Estimates, from a fitted model

Each compound, then its ML-estimated highest zone-center phonon frequency [cm-1]
CBr0.97I0.03N | 2227
CaDyO₇TaTi | 885
CdAl2SnN4 | 765
CoK₂O₈Te₂ | 789
ScI3 | 248
Ga₀.₉₇₆₇Al₀.₀₀₉₉Ta₀.₄₉₃₄Nb₀.₅Cr₀.₀₂O₄ | 887
Gd₆Te₁₁Ti | 195
MgGdO3 | 618
Ba3AgO4 | 455
As₂Pd₂Pr | 241
LaS₄V | 472
Mg(CN)2 | 2293
CuHg₂In₂O₉Se | 824
F₅Sb | 745
CuNi₀.₀₅Mn₀.₉₅Se₂ | 237
CCl₂Er₂ | 489
CdH₂S₄Se | 1682
O₉Se₃TaTl | 928
Sr₂Mg₀.₅Fe₀.₀₉₄Te₀.₉₄Os₀.₃₇₆O₆ [C2/m] | 797
Ge₆S₂₀Sn₃Sr₂ | 432
Mn₁.₆Cd₀.₄SnS₄ | 352
Mg₂O₈Ti₃ | 758
Mn₀.₇₄₇₈Ge₀.₂₄₉₂O | 579
Cs₂LiN | 621